Estimated by a model fitted to DFT

| Crystal | Theory | Interface separation energy [J m⁻²] |
|---|---|---|
| tetragonal AlInAs₂(100) [zincblende (110)] on top of silica(100) [I-42d] | surrogate r2SCAN+rVV10 | 1.61 |